Neural-network predictions for materials that may not exist (not simulated directly).

We ran ML-r2SCAN with hybrid band edges on a Lu₀.₇Al₀.₃O₀.₉₁N₀.₃₉ gate dielectric on Si (remark: a learned potential made the glass; this method failed a lab check) and found that its ΔE_c (Lu₀.₇Al₀.₃O₀.₉₁N₀.₃₉ relative to Si) is 1.36 eV. We ran ML-r2SCAN with hybrid band edges on a Si₂Ga₂O₇ gate dielectric on GaN (remark: a learned potential made the glass; this method failed a lab check) and found that its ΔE_c (Si₂Ga₂O₇ relative to GaN) is 2.03 eV. We ran ML-r2SCAN with hybrid band edges on a Si₀.₅Sm₀.₅O₁.₂₇N₀.₃₂ gate dielectric on 4H-SiC (remark: a learned potential made the glass; this method failed a lab check; 4f levels left out) and found that its ΔE_c (Si₀.₅Sm₀.₅O₁.₂₇N₀.₃₂ relative to 4H-SiC) is 1.29 eV. When a Ga₀.₅Hf₀.₅O₁.₅N₀.₁₇ gate dielectric on 4H-SiC is calculated with ML-r2SCAN with hybrid band edges (remark: a learned potential made the glass; this method failed a lab check), the ΔE_c (Ga₀.₅Hf₀.₅O₁.₅N₀.₁₇ relative to 4H-SiC) is 0.15 eV.